Values estimated by a neural network for possibly hypothetical materials.

Formula & Symmetry & Case & Theory & Result \\
\hline
ZnO(10-10) surface & P3221, no. 154 & from the bulk band edges & ML-r2SCAN+rVV10 & ionization energy 6.34 eV \\
CuCdAuSiSe2S2 & P21, no. 4 & temperature: 300 & ML-r²SCAN & mean lattice thermal conductivity with one isotope of each element at 300 K by the Boltzmann equation in r2SCAN 0.79 W/(m K) \\